Output of a DFT surrogate for known or invented materials (not first-principles results):

La6ZnInCu6Ge [No. 123] by ML-r²SCAN → maximum plasma frequency 3.24 eV